Estimates for ideal, clean interfaces

Crystal & Functional & Remark & Work of interfacial separation [J m⁻²] \\
\hline
SrRuO$_{3}$(010) (Pnma) grown on K(100) (Im$\bar{3}$m) & estimated r2SCAN+rVV10 & - & 1.98 \\
P63/mmc Lu(10-11) on P63/mmc Mg(0001) & estimated r2SCAN+rVV10 & - & 1.85 \\
Ta$_{3}$AlC$_{2}$(0001) (P6$_{3}$/mmc) grown on ScSb(100) (Fm$\bar{3}$m) & estimated r2SCAN+rVV10 & - & 2.78 \\
I4/mmm NbGa3(001) on R-3c InF3(0001) & estimated r2SCAN+rVV10 & this method failed a lab check: work of separation & 1 \\